* Ru3Pd5 (P21): ML-r2SCAN meta-GGA formation enthalpy 0.11 eV atom⁻¹
* SnSiTe3 (P-31m), neutral Sn vacancy defect, Sn-rich regime: ML-r2SCAN meta-GGA formation enthalpy 1.62 eV
* zircon-type YPO4(100)–Al(001) interface: ML-r2SCAN+rVV10 (remark: this method failed a lab check) reversible work per unit area to separate the interface into two free surfaces 0.59 J/m2
* Mo2FeN2 (P4/mbm), (211) surface: ML-r2SCAN meta-GGA work function Φ 4.20 eV
* ReFe6B3 (11-20) surface (P63mc): ML-r2SCAN meta-GGA work function Φ 4.33 eV
* K2NaZn2H5C4O14 (P21/c): ML-r2SCAN+rVV10 effective mass of holes 10.8 m0
* Na4Mo11Si18 (I4/mmm): ML-r2SCAN+rVV10 formation enthalpy -0.28 eV atom⁻¹
* P6/mmm TaB2(0001) on Fm-3m MnSe(100): ML-r2SCAN+rVV10 with HSE06 band edges (remark: this method failed a lab check) n-SBH 0.70 eV